Within ML-r²SCAN+U shifted to the HSE06 gap, Cs8Fe5Cu9F42 (P4/mbm) is found to have an α_dir(589 nm) of 0.0 per μm.
C15H11Cl2NOTe (P-1) was studied in ML-r²SCAN+rVV10 shifted to the HSE06 gap, where its α_dir(589 nm) equals 0.0 per μm.
Within ML-r²SCAN+rVV10 shifted to the HSE06 gap, Rb2YUSe4 (#10) is found to have an α_dir(589 nm) of 7.6 per μm.
BiNiCrO5 (#2) was studied in ML-r²SCAN shifted to the HSE06 gap, where its α_dir(589 nm) equals 1.0 per μm.
Within ML-r²SCAN shifted to the HSE06 gap, Cs4Ca3F10 (#139) is found to have an α_dir(589 nm) of 0.0 per μm.
Within ML-r²SCAN+U shifted to the HSE06 gap, MgLaCrWO6 (#7) is found to have an α_dir(589 nm) of 4.2 per μm.
Within ML-r²SCAN shifted to the HSE06 gap, RbMgRhF6 (#74) is found to have an α_dir(589 nm) of 0.0 per μm.
KEuNi2F8 (#97) was studied in ML-r²SCAN shifted to the HSE06 gap, where its α_dir(589 nm) equals 0.0 per μm.